ML estimates (not simulated directly).

## Ba2Sc2Te5 (space group Cmcm, No. 63)
ML-r²SCAN + spin-orbit coupling results
hole-band spin splitting: 0.00 meV